# Learned estimates of DFT results for real and hypothetical materials

ML-r²SCAN with HSE06 band edges run on NbIr₃ on 4H-SiC (0001) (remark: this method failed a lab check) finished: hole barrier = 1.36 eV
ML-r²SCAN with HSE06 band edges run on CoGa₃ on N-terminated diamond (100) (remark: this method failed a lab check) finished: hole barrier = 2.01 eV
ML-r²SCAN with HSE06 band edges run on Hf5Ge3 on CdZnTe2(110) (remark: this method failed a lab check) finished: hole barrier = 1.03 eV
ML-r²SCAN with HSE06 band edges run on La2Sn5 on ZnSe(001) (remark: this method failed a lab check) finished: hole barrier = 1.76 eV
ML-r²SCAN with HSE06 band edges run on vanadium nitride on F-terminated diamond (111) (remark: this method failed a lab check) finished: hole barrier = 4.14 eV
ML-r²SCAN with HSE06 band edges run on PdPb2 on diamond(110) (remark: this method failed a lab check) finished: hole barrier = 1.32 eV
ML-r²SCAN with HSE06 band edges run on TaGe2 on O-terminated diamond(001) (remark: this method failed a lab check) finished: hole barrier = 2.21 eV
ML-r²SCAN with HSE06 band edges run on ditungsten boride on AlGaN₂ (10-10) (remark: this method failed a lab check) finished: hole barrier = 2.70 eV
ML-r²SCAN with HSE06 band edges run on ScRu on Ga₂AsP (110) (remark: this method failed a lab check) finished: hole barrier = 0.88 eV
ML-r²SCAN with HSE06 band edges run on TiC on H-terminated diamond(111) (remark: this method failed a lab check) finished: hole barrier = 0.62 eV
ML-r²SCAN with HSE06 band edges run on ZrPd₃ on diamond (111) (remark: this method failed a lab check) finished: hole barrier = 1.18 eV
ML-r²SCAN with HSE06 band edges run on LaS on AlP(001) (remark: this method failed a lab check) finished: hole barrier = 1.62 eV
ML-r²SCAN with HSE06 band edges run on NiAl on Si(110), with segregated Ca (remark: this method failed a lab check) finished: hole barrier = 0.72 eV
ML-r²SCAN with HSE06 band edges run on vanadium dihydride on AlGaN₂ (10-10) (remark: this method failed a lab check) finished: hole barrier = 2.59 eV
ML-r²SCAN with HSE06 band edges run on lanthanum hexaboride on aluminum arsenide (001) (remark: this method failed a lab check) finished: hole barrier = 1.20 eV
ML-r²SCAN with HSE06 band edges run on ZrIr₂ on gallium antimonide (100) (remark: this method failed a lab check) finished: hole barrier = 0.21 eV
ML-r²SCAN with HSE06 band edges run on YAu on zinc oxide (10-10) (remark: this method failed a lab check) finished: hole barrier = 2.78 eV
ML-r²SCAN with HSE06 band edges run on VPd₃ on silicon (111) (remark: this method failed a lab check) finished: hole barrier = 0.48 eV
ML-r²SCAN with HSE06 band edges run on WNi₄ on 3C-SiC (100) (remark: this method failed a lab check) finished: hole barrier = 1.48 eV
ML-r²SCAN with HSE06 band edges run on IrSn₂ on AlGaN₂ (000-1) (remark: this method failed a lab check) finished: hole barrier = 1.51 eV
ML-r²SCAN with HSE06 band edges run on Nb₃Au on cadmium selenide (000-1) (remark: this method failed a lab check) finished: hole barrier = 1.28 eV
ML-r²SCAN with HSE06 band edges run on lutetium diboride on InGaP₂ (110) (remark: this method failed a lab check) finished: hole barrier = 1.00 eV
ML-r²SCAN with HSE06 band edges run on PtPb₄ on silicon (100) (remark: this method failed a lab check) finished: hole barrier = 0.47 eV
ML-r²SCAN with HSE06 band edges run on ZrRuSi on O-terminated diamond (100) (remark: this method failed a lab check) finished: hole barrier = 1.94 eV
ML-r²SCAN with HSE06 band edges run on PdCu₃ on c-BN (001) (remark: this method failed a lab check) finished: hole barrier = 2.35 eV
ML-r²SCAN with HSE06 band edges run on lanthanum monogermanide on 3C-SiC (100) (remark: this method failed a lab check) finished: hole barrier = 1.76 eV
ML-r²SCAN with HSE06 band edges run on Ag₃In on InGaAs₂ (001) (remark: this method failed a lab check) finished: hole barrier = 0.46 eV
ML-r²SCAN with HSE06 band edges run on Hf₂Cu on InGaP₂ (001) (remark: this method failed a lab check) finished: hole barrier = 1.08 eV
ML-r²SCAN with HSE06 band edges run on niobium disilicide on β-Ga₂O₃ (001) (remark: this method failed a lab check) finished: hole barrier = 3.84 eV
ML-r²SCAN with HSE06 band edges run on V₃B₂ on N-terminated diamond (100) (remark: this method failed a lab check) finished: hole barrier = 2.01 eV
ML-r²SCAN with HSE06 band edges run on Zr₂Ga on diamond (100) (remark: this method failed a lab check) finished: hole barrier = 1.37 eV
ML-r²SCAN with HSE06 band edges run on CaMg2 on Si(111), with segregated O (remark: this method failed a lab check) finished: hole barrier = 0.63 eV